crystal  space group  system  functional  remark  result
glassy Ge₂₆Se₆₂Te₁₂  -  -  ML-r2SCAN+D3  a learned potential made the glass  formation energy -0.12 eV/atom
TaCr₂Mo₃P₆  R3̄m  -  ML-DFT-PBEsol  -  bulk modulus 198 GPa
IrSbSe  P2₁3  Pd_Se, Δμ at the growth limit of lowest defect ΔHf  ML-r2SCAN with HSE06 band edges  further charges may be stable  formation energy with Fermi level in mid gap 1.97 eV
Fe₅Ga₃Pd₂  Cmcm  -  ML-DFT-HSE06  -  predicted band gap 0.00 eV